Machine-learning estimates, not calculations

P-3m1 Ta2C(0001) on Pm-3m ScPt(111); ML-estimated r2SCAN+rVV10; W<sub>sep</sub> 3.8 J/m²
P-6m2 WC(11-20)/R-3m RbTbS<sub>2</sub>(10-14); ML-estimated r2SCAN+rVV10 (remark: this method failed a lab check: work of separation); W<sub>sep</sub> 1.5 J/m²
Pm-3m MgAu(100)/C2/m Sc<sub>2</sub>Si<sub>2</sub>O<sub>7</sub>(110); ML-estimated r2SCAN+rVV10 (remark: this method failed a lab check: work of separation); W<sub>sep</sub> 1.2 J/m²
P63/mmc Mg(10-11) on Fm-3m TbAs(100); ML-estimated r2SCAN+rVV10; W<sub>sep</sub> 1.2 J/m²
P6/mmm ZrB<sub>2</sub>(11-20)/I4/mcm Cr<sub>5</sub>B<sub>3</sub>(001); ML-estimated r2SCAN+rVV10; W<sub>sep</sub> 5 J/m²
Fd-3m LaNi<sub>2</sub>(100)/Pnma NdBO<sub>3</sub>(101); ML-estimated r2SCAN+rVV10 (remark: this method failed a lab check: work of separation); W<sub>sep</sub> 1.5 J/m²
Pm-3m NiAl(111)/C2/m CuAl(001); ML-estimated r2SCAN+rVV10; W<sub>sep</sub> 3.4 J/m²
Fm-3m Cu(110)/Fm-3m Fe<sub>3</sub>Al(100); ML-estimated r2SCAN+rVV10; W<sub>sep</sub> 3.4 J/m²
P6<sub>3</sub>mc Ru<sub>7</sub>B<sub>3</sub>(11-20)/F-43m ErAuSn(110); ML-estimated r2SCAN+rVV10 (remark: this method failed a lab check: work of separation); W<sub>sep</sub> 3.5 J/m²
I41md TaP(101) on P63/mcm Sc5Ge3(10-10); ML-estimated r2SCAN+rVV10; W<sub>sep</sub> 3.3 J/m²
Cmce Ga(100)/R-3m RbLaO<sub>2</sub>(0001); ML-estimated r2SCAN+rVV10 (remark: this method failed a lab check: work of separation); W<sub>sep</sub> 0.4 J/m²
C2/m Ni<sub>3</sub>Sn<sub>4</sub>(20-1)/P6/mmm HfB<sub>2</sub>(10-11); ML-estimated r2SCAN+rVV10; W<sub>sep</sub> 2.7 J/m²
P4/nmm BiOI(001)/Fm-3m CeO<sub>2</sub>(110); ML-estimated r2SCAN+rVV10; W<sub>sep</sub> 0.4 J/m²
P4/nmm NdOBr(001)/Pnma CsPbBr<sub>3</sub>(010); ML-estimated r2SCAN+rVV10; W<sub>sep</sub> 0.3 J/m²
Ir(001)/HfN(110); ML-estimated r2SCAN+rVV10 (remark: this method has passed no lab check, and failed one on pairs that react); W<sub>sep</sub> 5.3 J/m²
Pm-3m Ba3SnO(110) on R-3m Ca2AsI(10-14); ML-estimated r2SCAN+rVV10 (remark: this method failed a lab check: work of separation); W<sub>sep</sub> 0.5 J/m²